Rough figures, taken from calculations and perturbed at random.

At the approximate HSE06 hybrid DFT level, the pair binding energy (neutral defects, positive means attraction) for a F–B defect pair (Fᵢ–B_Si) in low quartz (silicon dioxide) (remark: B_Si–F_i(0) can rearrange into a lower defect; B_Si–F_i can rearrange into a lower defect; F_i can rearrange into a lower defect) is 2.60 eV.
Entry for the selenium dopant replacing germanium at site 7 of plane 1, next to 3 Ti, 2 Ge and 1 Si atoms, in an amorphous Ti₀.₅₀(Si,Ge)0.50 contact to Si₀.₅Ge₀.₅ (wide sample 3): approximate r2SCAN (Ansatz, on VASP's structure) segregation energy with respect to a bulk site = about -2.18 eV.
Evaluating the segregation energy with respect to a bulk site for As for Si in the film (site 23, with 7 Ti and 2 Si as neighbours) at a contact of amorphous Ti0.50Si0.50 on Si, wide sample 7 with approximate r2SCAN (VASP, relaxed, k points: 3) gives -0.2 eV.
For a substitutional B impurity (Al or Ga site) at the Al₀.₂₅Ga₀.₇₅N/GaN(0001) interface (2.85×10¹⁴ per cm²), the shift in band alignment of Al₀.₂₅Ga₀.₇₅N with respect to GaN expected from approximate HSE06 hybrid DFT is about 0.0 eV.
With exchange and correlation described by approximate HSE06 hybrid DFT, the pair binding energy (neutral defects, positive means attraction) for a Ge–Ca defect pair (Ge_Ga–Ca_Ga) in hexagonal gallium(III) nitride is about 3.30 eV.
Checked the approximate HSE06 hybrid DFT relative energy (Si site in the 3rd Si atomic layer vs. main interface site) for Te in place of Ge or Si at the interface of Ge on Si(111) (1.95×10¹⁴ per cm²) and got about 0.0 eV.
If you need the solute segregation energy ΔE_seg referenced to a bulk-like site in Si for substitutional In on Ge or Si sites at the Si₀.₅Ge₀.₅/Si(001) interface (1.69×10¹⁴ per cm²) (remark: the alloy is an ordered stand-in), approximate r2SCAN meta-GGA gives -0.27 eV.
Checked the approximate HSE06 hybrid DFT pair binding energy ((O_N–O_N)⁻ from O_N⁻ + O_N⁰, positive means attraction) for O on N's site next to O on N's site in Si2N2O (Cmc21) (remark: the host may rearrange around O_N–O_N(-1)) and got 1.10 eV.
Density functional theory with approximate HSE06 hybrid DFT puts the metastable transition level ε(+/0) measured down from the CBM for an As–As defect pair (As_Ga–As_Ga) in ZB gallium(III) arsenide (remark: the host may rearrange around As_Ga–As_Ga(0)) at about 1.24 eV.
